Surrogate-model predictions

surrogate HSE06 hybrid DFT run on sinoite (Si2N2O), tellurium at the oxygen position neighboring tellurium at the nitrogen position finished: E_b for neutral defects (isolated defects minus complex) = 0.57 eV
ML-estimated HSE06 hybrid DFT run on monoclinic HfO2 (P21/c, no. 14), tantalum at the hafnium position neighboring niobium at the hafnium position finished: E_b for neutral defects (isolated defects minus complex) = 0.37 eV